Surrogate-model predictions

[ML-predicted r2SCAN+rVV10] Ce(001) on HfN(110) (rock salt structure) (remark: this method has passed no lab check, and failed one on pairs that react): work of separation = 3.13 J/m²
[ML-predicted r2SCAN+rVV10] Fe(110) on V2O5(001) (shcherbinaite structure) (remark: this method failed a lab check: a work of adhesion's change between two substrates): work of separation = 1.58 J/m²
[ML-predicted r2SCAN+rVV10] LaCd(100) [Pm-3m]/Mo2N(101) [I41/amd] interface: work of separation = 3.33 J/m²
[ML-predicted r2SCAN+rVV10] ZnAl2Te4(100) [I-4]/UO3(110) [Pm-3m] interface: work of separation = 0.76 J/m²
[ML-predicted r2SCAN+rVV10] P63/mmc Zr(10-10) on Im-3m Mo(110): work of separation = 4.61 J/m²
[ML-predicted r2SCAN+rVV10] TiAl(001) [P4/mmm]/Rb2SnCl6(100) [Fm-3m] interface (remark: this method failed a lab check: work of separation): work of separation = 0.56 J/m²
[ML-predicted r2SCAN+rVV10] DyH2(111) [Fm-3m]/Ti2GaN(0001) [P63/mmc] interface: work of separation = 2.51 J/m²
[ML-predicted r2SCAN+rVV10] Ir4Si5(001) [P21/m]/Pt(111) [Fm-3m] interface: work of separation = 4.32 J/m²
[ML-predicted r2SCAN+rVV10] P63/mmc Nb4AlC3(0001) on P63/mcm Y5Si3(10-10): work of separation = 3.49 J/m²
[ML-predicted r2SCAN+rVV10] Pnma TiB(101) on Pm-3m VTc(110): work of separation = 4.72 J/m²
[ML-predicted r2SCAN+rVV10] Fm-3m RbF(100) on P43212 Cu2S(101): work of separation = 0.4 J/m²
[ML-predicted r2SCAN+rVV10] Y2Si2O7(110) [C2/m]/InSe(0001) [P63/mmc] interface: work of separation = 0.4 J/m²
[ML-predicted r2SCAN+rVV10] TiIr3(111) [Pm-3m]/Nb(110) [Im-3m] interface: work of separation = 5.39 J/m²
[ML-predicted r2SCAN+rVV10] CoGe(110) [C2/m]/YbPd(111) [Pm-3m] interface: work of separation = 2.97 J/m²
[ML-predicted r2SCAN+rVV10] Si3Ge(112) [P-4m2] [diamond structure (110)]/KLaTe2(11-20) [R-3m] interface: work of separation = 0.87 J/m²
[ML-predicted r2SCAN+rVV10] MoSe2(0001) [P63/mmc]/K2Te(110) [Fm-3m] interface: work of separation = 0.27 J/m²